Formula & Symmetry & Functional & B [GPa] \\
\hline
AgCr2Fe3(PO4)6 & P1 & ML-r²SCAN+U & 133 \\
AlNb$_{4}$Au$_{5}$ & Imm2, orthorhombic & ML-r²SCAN & 173 \\
La2AsSb & P4/mmm & ML-r²SCAN+rVV10 & 64 \\
Mo$_{4}$Ge$_{2}$O$_{9}$ & P4/mnc, tetragonal & ML-r²SCAN+U & 129 \\
CeScGa & P4/nmm, tetragonal & ML-r²SCAN & 53 \\
La$_{7}$YMg$_{4}$O$_{16}$ & I$\bar{4}$, tetragonal & ML-r²SCAN & 130 \\
RbOH·H$_{2}$O & Cmc2$_{1}$, orthorhombic & ML-r²SCAN & 23 \\
Hf$_{6}$ZnFe$_{2}$Pt$_{27}$ & Cmc2$_{1}$, orthorhombic & ML-r²SCAN & 244 \\
Ca$_{2}$TaWO$_{6}$ & C2/m, monoclinic & ML-r²SCAN+U & 176 \\
Ca$_{2}$MnTiO$_{6}$ & Fm$\bar{3}$m, cubic & ML-r²SCAN+U & 199 \\
Eu$_{4}$Fe$_{3}$Ni$_{6}$ & C2/m, monoclinic & ML-r²SCAN & 76 \\
Fe$_{2}$Co$_{3}$Sn & P$\bar{3}$m1, trigonal & ML-r²SCAN & 183 \\
RbTi$_{3}$Te$_{3}$ & P6$_{3}$/m, hexagonal & ML-r²SCAN+rVV10 & 28 \\
Bi4AgTe2Se & P2/m & ML-r²SCAN+rVV10 & 51 \\
Sc3Ru4Si & P4/mmm & ML-r²SCAN & 176 \\
B13Gd3O24 & R-3m & ML-r²SCAN & 118 \\
double perovskite La$_{2}$MnCrO$_{6}$ & - & ML-r²SCAN+U & 172 \\
Be$_{2}$GeS$_{3}$ & Cc, monoclinic & ML-r²SCAN & 65 \\
rhombohedral C2 K1 O2 Ti3 & R$\bar{3}$m & ML-r²SCAN & 176 \\
Si$_{8}$H$_{5}$S$_{4}$KO$_{4}$ & P$\bar{1}$, triclinic & ML-r²SCAN+rVV10 & 15 \\
HfPd & P4/nmm, tetragonal & ML-r²SCAN & 158 \\
BaAg$_{4}$Ge$_{2}$ & Cmmm, orthorhombic & ML-r²SCAN & 67 \\
BaMg$_{3}$Rh$_{4}$O$_{12}$ & Im$\bar{3}$, cubic & ML-r²SCAN+U & 189 \\
Ba$_{8}$AuMg$_{2}$ & C2/m, monoclinic & ML-r²SCAN & 11 \\